Surrogate-model predictions

Compound, Functional, Remark, Work of separation [J m-2]
Li (100) on top of Pd3Sn (100), ML-predicted r2SCAN+rVV10, -, 2.85
P4/mbm RbAlF4(100) on Pnma TcP3(100), ML-predicted r2SCAN+rVV10, -, 0.46
P63/mmc Cd(10-11) on Pm-3m HfRu(110), ML-predicted r2SCAN+rVV10, -, 2.67
CoSi (111) on top of hexagonal GaN (0001)A, ML-predicted r2SCAN+rVV10, this method failed a lab check: work of separation, 4.27
Sr3BiN (110) on top of BiAlO3 (11-20), ML-predicted r2SCAN+rVV10, -, 1.65
CoPt (100) on top of BaAg5 (11-21), ML-predicted r2SCAN+rVV10, -, 2.63
Nb3Ge (111) on top of Pt3Te4 (0001), ML-predicted r2SCAN+rVV10, -, 2.4
P63/mmc ZrNi3(0001) on R-3 Te4O9(0001), ML-predicted r2SCAN+rVV10, this method failed a lab check: work of separation, 2.42